Machine-learning estimates, not calculations

crystal, method, remark, result
monoclinic CuAl(001)/tetragonal InGaAs2(001) [zincblende (100)] interface, ML-r2SCAN+rVV10, this method failed a lab check: work of separation, work of separation per unit area 1.8 J m⁻²
P63/mmc NiSb(10-11) on I41/amd MoB(001), ML-r2SCAN+rVV10, -, work of separation per unit area 3 J m⁻²
I4/mmm MoSi2(001) on P213 PdGa(100), ML-r2SCAN+rVV10, -, work of separation per unit area 2.6 J m⁻²
interface between CuPd(110) and BeO(11−20) (wurtzite type), ML-r2SCAN+rVV10, this method failed a lab check: a work of adhesion's change between two substrates, interface separation energy 0.9 J m⁻²
cubic MgCu2(100)/rhombohedral Fe2O3(10-11) interface, ML-r2SCAN+rVV10, this method failed a lab check: work of separation, work of separation per unit area 2.7 J m⁻²
Fm-3m TaN(100) on P41212 SiO2(001), ML-r2SCAN+rVV10, this method failed a lab check: work of separation, work of separation per unit area 2.2 J m⁻²
orthorhombic OsP2(101)/monoclinic Ga2O3(100) interface, ML-r2SCAN+rVV10, -, work of separation per unit area 0.7 J m⁻²
cubic Co2MnGa(100)/cubic NiAl(110) interface, ML-r2SCAN+rVV10, -, work of separation per unit area 4 J m⁻²
P-6m2 NbN(10-10) on P42/m PdS(100), ML-r2SCAN+rVV10, this method failed a lab check: work of separation, work of separation per unit area 1.1 J m⁻²
cubic NdCd(110)/tetragonal FePt(100) interface, ML-r2SCAN+rVV10, -, work of separation per unit area 3.8 J m⁻²
Fd-3m La2Hf2O7(110) on F-43m ScPdSb(110), ML-r2SCAN+rVV10, -, work of separation per unit area 1 J m⁻²
hexagonal Zr(10-10)/tetragonal In(001) interface, ML-r2SCAN+rVV10, -, work of separation per unit area 2.5 J m⁻²